These calculated values have been blurred a little, so none is exact

Q: What does approximate HSE06 give for the complex formed by antisite Si on the C sublattice and vanadium incorporated on the Si sublattice in 4H-SiC?
A: The binding energy of the complex for (Si_C-vanadium_Si)^0 formed from Si_C^0 + vanadium_Si^0 (> 0 is attractive) is 0.35 eV.

Task: estimate the approximate HSE06 result for Sn replacing a Hf atom paired with a Ti atom occupying a Hf site in monoclinic HfO2.
Answer: stabilization energy of the pair in Sn_Hf(0) + Ti_Hf(0) → Sn_Hf–Ti_Hf(0) -0.07 eV

Q: What does approximate HSE06 give for substitutional Be on the Ga sublattice next to a Ca_Ga substitution in monoclinic Ga2O3?
A: The binding energy of the pair in charge state 0 is 1.1 eV.